Ti$_2$CoZr$_2$ in P4/mbm
functional: ML-r2SCAN meta-GGA
formation energy from the elements: -0.05 eV atom⁻¹

(103)-oriented CuBaF$_4$ surface in I4/mcm, from the bulk band edges
functional: ML-HSE06 hybrid DFT
valence band maximum below the vacuum level: 8.29 eV

CrMg$_2$SrN$_4$ in Pmn2$_1$
functional: ML-r2SCAN meta-GGA
estimated bandgap energy: 1.91 eV

C11H11ClN2O6Se in P-1
functional: ML-r2SCAN+rVV10
estimated bandgap energy: 2.65 eV

Sn$_2$ZrO$_6$ in Pbcn
functional: ML-r2SCAN meta-GGA
effective mass of holes: 4.4 m₀

interface between HfB$_2$ and diamond(111)
functional: ML-r2SCAN meta-GGA
interface energy per unit area: 3.87 J/m^2

(112)-oriented lithium gallium selenide surface in P$\bar{4}$m2
functional: ML-r2SCAN+rVV10
valence band maximum below the vacuum level: 6.04 eV

Pr2N in R-3m, (0001) surface
functional: ML-r2SCAN meta-GGA
vacuum work function: 3.58 eV

B$_3$PPbO$_7$F$_4$ in C2/m
functional: ML-r2SCAN meta-GGA
CBM effective mass: 1.13 m₀

barium cuprate in P3$_1$21
functional: ML-r2SCAN meta-GGA
mean linear CTE at 300 K: 10.6 ppm/K

(120)-oriented Fe$_4$CaSrGe$_4$ surface in Pmn2$_1$
functional: ML-r2SCAN meta-GGA
vacuum work function: 3.70 eV

non-crystalline GeSbS (atomic ratio Ge:Sb:S = 27:11:62)
functional: an ML model of a learned potential
volumetric mass density: 3.12 g/cc

VAm$_6$Sr$_2$Ge$_4$P$_3$O$_{24}$ in P2
functional: ML-r2SCAN+U
bulk modulus: 97 GPa

Ba0.5Pb0.5Hf0.25Sn0.75O3/La0.5Bi0.5In0.5Lu0.5O3 on PrScO3(001)
functional: an ML model of a dielectric-dependent hybrid with spin–orbit coupling
remark: this method failed a lab check
valence band step from La$_{0.5}$Bi$_{0.5}$In$_{0.5}$Lu$_{0.5}$O$_3$ to Ba$_{0.5}$Pb$_{0.5}$Hf$_{0.25}$Sn$_{0.75}$O$_3$: -0.79 eV

La(001) on MgF2(100) (rutile structure)
functional: ML-r2SCAN+rVV10 with HSE06 band edges
n-type SBH: 1.57 eV

Hf$_2$ZnCaO$_6$ in R3
functional: ML-r2SCAN meta-GGA
r2SCAN-calculated ε$_{inf}$: 4.08

non-crystalline Si$_{26.4}$B$_{2.7}$Ti$_{2.3}$Ta$_2$O$_{66.6}$
functional: ML-r2SCAN meta-GGA
remark: a learned potential made the glass
zero-frequency dielectric constant: 4.53

In$_2$PbLi$_2$O$_6$ in C2/m
functional: ML-r2SCAN meta-GGA
estimated bandgap energy: 2.09 eV

Al$_2$ZnSrS$_5$ in Pna2$_1$
functional: ML-r2SCAN meta-GGA
r2SCAN-calculated ε$_{inf}$: 4.62

PaBiNa$_2$O$_6$ in R3
functional: ML-r2SCAN meta-GGA
CBM effective mass: 1.09 m₀

Sc3InN4 in Pm-3m
functional: ML-r2SCAN meta-GGA
effective mass of holes: 0.43 m₀

Cu$_3$Hf on an a-Al$_2$O$_3$ substrate
functional: ML-r2SCAN meta-GGA
remark: a learned potential made the glass
unrelaxed W$_{sep}$: 1.75 J/m^2

Co$_5$LaSb$_2$ in R$\bar{3}$m
functional: ML-vdW-DF-cx
estimated bandgap energy: 0.00 eV

monoclinic Ga$_4$GeO$_8$(001) covered by cubic LaTe(100)
functional: ML-r2SCAN+rVV10 with HSE06 band edges
remark: this method failed a lab check
n-type SBH: 0.10 eV